A fitted model's guesses for possibly hypothetical materials (not calculations):

compound; functional; remark; result
amorphous Ge28Sb45Se27; ML-r²SCAN with HSE06's shift; "a learned potential made the glass; this method failed a lab check"; predicted Tauc gap 0.31 eV
LaLuO3/BaTi0.75Zr0.25O3 heterojunction on Ba0.5Pb0.5Hf0.25Ti0.75O3(001); an ML model of a dielectric-dependent hybrid + SOC; this method failed a lab check; valence-band offset (first layer minus the second layer) 0.39 eV